A fitted model's guesses (not first-principles results)

| crystal | symmetry | method | remark | result |
|---|---|---|---|---|
| rhombohedral LaCuO2(01-12)/trigonal SrZn2P2(0001) stack | - | ML-r2SCAN+rVV10 | this method failed a lab check | work of interfacial separation 0.90 J m⁻² |
| rhombohedral YHfZn17 | R3m | ML-PBEsol | - | bulk elastic modulus 104 GPa |